A fitted model's guesses.

ML-r2SCAN on a learned potential's paths gives vacancy-mediated N self-diffusion in Zn₃N₂ (No. 206) (ion charge: -3, path: the easiest) a migration barrier of 1.59 eV.

ML-HSE06 + spin-orbit coupling predicts that Zn0.1875Cd0.8125Se/HgS on ZnTe(001) (remark: this method failed a lab check) has a hole barrier from the first layer into the second of -0.18 eV.